- I4/mmm Sr4P2O(001) on P-4m2 Ga2AsP(100) [zincblende (110)]: ML-r2SCAN+rVV10 with HSE06 band edges hole barrier from Sr4P2O into Ga2AsP -0.22 eV
- Zr12SiGe3 (Fmmm), (111) surface: ML-DFT (r2SCAN) energy of fluorine adsorption with the regularized-restored SCAN (r²SCAN) functional -3.03 eV
- Ca10GaGe3B5 (Immm, No. 71): ML-DFT (r2SCAN) bulk modulus B_0 47.4 GPa
- HfZn3 (Cmcm, No. 63): ML-DFT (r2SCAN) bulk modulus B_0 114 GPa
- BC2P (R-3c, No. 167), C–B exchange defect, charge: 0: ML-DFT (r2SCAN) defect formation energy E_form of a closely spaced antisite pair 2.12 eV
- Sr4SeS3 (C2/m): ML-hybrid DFT (HSE06) optical dielectric constant 4.33
- a-(Nb2O5)0.48(La2O3)0.38(Al2O3)0.14: ML-r2SCAN with HSE06's shift (remark: a learned potential made the glass; this method failed a lab check) predicted optical band gap (Tauc) 4.58 eV
- RbCrSe2 (R3m, No. 160), Rb on the Se site: ML-hybrid DFT (HSE06) (remark: further charges may be stable) (-1/0) acceptor level above the valence band 1.26 eV
- Fe4AlSi3 (R-3m, No. 166), neutral Si monovacancy, Si-rich: ML-DFT (r2SCAN) E_f 1.84 eV
- LaGaO3/LaGa0.75In0.25O3 on La0.5Bi0.5Al0.25Sc0.75O3(001): an ML model of a dielectric-dependent hybrid + SOC (remark: this method failed a lab check) electron barrier from LaGaO3 into LaGa0.75In0.25O3 -0.09 eV
- ZnO/In0.125Ga0.875N heterojunction grown on ZnO(0001): ML-HSE06 + SOC (remark: this method failed a lab check) electron barrier from ZnO into In0.125Ga0.875N -0.03 eV
- I-42d AgInSe2(101) on I4/mmm Sr4As2O(110): ML-r2SCAN+rVV10 (remark: this method failed a lab check) work of separation 0.97 J/m²
- Sr2FeUO6 (P21/c, No. 14), vacancy-mediated Sr self-diffusion, ion charge: 2, path: the easiest: ML-r2SCAN+U on a learned potential's paths activation energy for migration 2.11 eV
- Ag2TiO2(SeO4) (P63/mmc, No. 194): ML-DFT (r2SCAN) formation energy -1.21 eV/atom
- amorphous Mg82La18 oxynitride with 50% N: ML-DFT (r2SCAN) (remark: a learned potential made the glass) ε(0) 15.9
- a-Si0.84Sc0.16O0.98N0.63: ML-hybrid DFT (HSE06) (remark: a learned potential made the glass) predicted bandgap energy with band tails included 4.21 eV
- GaAs0.375P0.625/In0.75Ga0.25P heterojunction grown on Al0.125Ga0.875As(001): ML-HSE06 + SOC (remark: this method failed a lab check) electron barrier from GaAs0.375P0.625 into In0.75Ga0.25P -0.27 eV
- a-La0.64Si0.2Hf0.16O1.06N0.41: ML-r2SCAN+rVV10 (remark: a learned potential made the glass) density ρ 6.28 g/cm3
- amorphous As42Al38Y13Ta7 oxynitride with 16% N: ML-DFT (r2SCAN) (remark: a learned potential made the glass) predicted bandgap energy with band tails included 3.12 eV
- amorphous Ce66Ge34 oxide: ML-DFT (r2SCAN) (remark: a learned potential made the glass) formation energy per atom (ΔE_f) -2.42 eV/atom
- amorphous In74W26 oxide: ML-r2SCAN+rVV10 (remark: a learned potential made the glass) formation energy per atom (E_form) -1.95 eV/atom
- TaMn2Pt3 (P4/mmm, No. 123): ML-DFT (r2SCAN) formation energy -0.72 eV/atom
- Pd5Al3 (I4/mmm, No. 139): ML-DFT (r2SCAN) bulk modulus B_0 172 GPa
- CuSc2ZrO6 (R3, No. 146): ML-r2SCAN+U and HSE06 low-frequency dielectric constant 21.2